Co2P2CN (P-3m1) by ML-r2SCAN -> spectral width of the hyperbolic regime 0.000 eV
Zr4NiSb (P4/mcc) by ML-r2SCAN -> spectral width of the hyperbolic regime 0.000 eV
Sc3ZrAs4 (Cmmm) by ML-r2SCAN -> spectral width of the hyperbolic regime 0.000 eV
La2TiCu3 (Cm) by ML-r2SCAN -> spectral width of the hyperbolic regime 0.000 eV
Sr2Ca4Sb3F2 (I4/mmm) by ML-r2SCAN+rVV10 -> spectral width of the hyperbolic regime 0.144 eV
La3Zn2In2 (P-31m) by ML-r2SCAN -> spectral width of the hyperbolic regime 0.000 eV
TiCuZnAl (Pmmm) by ML-r2SCAN -> spectral width of the hyperbolic regime 0.000 eV
CaIrGa4 (Cmcm) by ML-r2SCAN -> spectral width of the hyperbolic regime 0.000 eV